Calculated results with some random noise added

compound; symmetry; system; theory; neutral binding energy [eV]
monoclinic HfO2; P21/c; Mg on Hf's site next to W on Hf's site; approximate HSE06; 4.83